crystal, symmetry, method, hole polaron binding energy [meV]
Zr3PbO8, I-42m, ML-r2SCAN meta-GGA, 229
Lu₃NbO₇, P1̄, ML-r2SCAN meta-GGA, 305
Rb₂SrSnO₄, I4̄, ML-r2SCAN meta-GGA, 315
Ag2SrSnSe4, Pmn21, ML-r2SCAN meta-GGA, 23.2
Ca4AsNO, I4mm, ML-r2SCAN meta-GGA, 84
Ac₂Pt₂O₇, Fd3̄m, ML-r2SCAN meta-GGA, 90
Rb₂Y₃TlTe₆, P1̄, ML-r2SCAN+rVV10 and r2SCAN, 31
La2Hf2O5Se2, I4/mmm, ML-r2SCAN meta-GGA, 116
SrMg₂O₃, Immm, ML-r2SCAN meta-GGA, 273
SnTiO₄, I4₁md, ML-r2SCAN meta-GGA, 254
Hf8Mo4O23, P3m1, ML-r2SCAN meta-GGA, 228
ScTlV2B4O14, P21, ML-r2SCAN meta-GGA, 370
C18H20N4O8, P-1, ML-r2SCAN meta-GGA, 211
BaZn₂CrN₄, Pmn2₁, ML-r2SCAN meta-GGA, 78
Y₂TiS₅, C2/c, ML-r2SCAN+rVV10 and r2SCAN, 46
Ba₂CaWN₄, Pmn2₁, ML-r2SCAN meta-GGA, 144